formula	symmetry	theory	result
a-Si0.73Mg0.27O1.46N0.18	-	an ML model of a learned potential	mass per unit volume 2.49 g/cc
intermetallic MgPtSn2(20-1)	P2_1/c	ML-r2SCAN meta-GGA	work function 4.14 eV